Lab notebook, p. 12: CaCl2F12 (P-4m2), ML-estimated cell parameter a = 0.499 nm
# room-temperature ML-estimated elastic constant C12 for NbEr2Rb7As6
value = '14.4 GPa'